The following values are all machine-learning estimates of the named functional's results, rather than calculations or measurements. Some random noise has been added.

The ML-predicted HSE06 value of the binding energy (positive if they attract) (between neutral defects) for a pair made of interstitial Au and a Hf monovacancy in ferroelectric orthorhombic hafnium(IV) oxide is 8.04 eV.
The relaxed work of separation (cost per unit area of detaching the film, with the impurity on the more favourable face) for Bi(0001) in contact with B-ended HfB2(0001) (aluminium diboride structure) across an interface containing P at an areal density of 10.0 nm^-2 (remark: this method has passed no lab check, and failed one on pairs that react), according to ML-predicted r2SCAN+rVV10, is 0.6 J m-2.
Using ML-predicted HSE06, we find that the pair stabilization energy (energy saved by combining two neutral defects into a neutral complex) for Al substituting for W and Ga substituting for W on neighbouring sites in ML WSe2 is about 1.4 eV.
For Ga at the Hf position adjacent to Sc at the Hf position in monoclinic ordered Hf0.5Zr0.5O2 (Pc, atomically ordered alloy), the association energy (positive = bound) for neutral pair from neutral constituents at the ML-predicted HSE06 level of theory is 0.39 eV.
Evaluating the minimum segregation energy (interface minus semiconductor interior, at the most favourable site) for the a-Ta0.9Nb0.1O2.5/Si(100) interface with one Zr atom in an interstitial position (remark: an idealized interface; a learned potential made the glass) with ML-predicted r2SCAN gives -1.2 eV.
Note on the vacancy-centred Si2CV cluster in diamond-cubic Ge (Fd-3m) (remark: all defects neutral): cumulative binding energy with ML-predicted HSE06 is -0.39 eV.
This section concerns the Pb(111)/AlPO4(10-12) (berlinite structure) stack with O at an areal density of 7.4 nm^-2 between the layers (remark: not checked against measurements), whose work of separation in ML-predicted r2SCAN is 0.6 J m-2.
Modelling an interface holding 1.0e15 atoms/cm² of C between Os(0001) and B-ended NbB2(0001) (aluminium diboride structure) (remark: not checked against measurements) with ML-predicted r2SCAN, one finds that the relaxed work of separation (cost per unit area of detaching the film, with the impurity on the more favourable face) is 2.4 J m-2.
Estimated complex binding energy for neutral pair from neutral constituents (positive if bound) for Y on Zn's site next to interstitial Ru in ZnTe (F-43m) (ML-predicted HSE06): 1.1 eV.
The ML-predicted r2SCAN number for the segregation energy of a single Ta interstitial placed at the Re-on-Ge(110) interface (remark: an idealized interface) is -3.04 eV.
